Estimates, from a fitted model

Columns: ML-estimated Debye temperature [K]; ML-estimated formation enthalpy [eV/atom]; ML-estimated Young's modulus [GPa]; ML-estimated mean atomic volume [Å³]; ML-estimated bulk modulus B [GPa]
Pr(FeGa)$_{2}$ is 291 -0.38 107 17.56 85
RbLu(WO$_{4}$)$_{2}$ is 292 -2.7 98 13.30 108
monoclinic MgV$_{2}$Se$_{4}$ (C2/m) is 272 -1.0 85 20.2 71
cubic HfZrScNbV (Im-3m) is 218 -0.07 92 20.4 92
NaHoCdAs$_{2}$ is 256 -0.9 78 23.8 53
Mn$_{2}$Ga$_{0.99}$In$_{0.01}$ is 426 -0.17 183 13.09 130
YbRu$_{2}$B$_{2}$N is 387 -0.73 258 11.50 221
tetragonal LaNi$_{2}$P$_{1.3}$Ge$_{0.7}$ (I4/mmm) is 381 -0.9 160 16.17 115
BiFeS is 284 -0.27 122 19.25 70
Zr$_{2}$Ni$_{0.89}$Zn$_{0.11}$ is 225 -0.35 72 18.74 107
Hf(GaRh)2 is 279 -0.8 175 15.54 182
SrFe$_{0.36}$Ni$_{1.64}$As$_{2}$ is 247 -0.67 83 18.52 65
GeBTe3 is 188 -0.04 40.7 26.8 33.2
orthorhombic BaNi$_{5}$P$_{3}$ (Cmcm) is 375 -0.74 161 14.46 124
Li$_{3}$Sc$_{2}$ is 329 0.00 27.3 22.4 27.9
Sm$_{0.1}$Hf$_{0.9}$ is 219 -0.06 122 23.2 95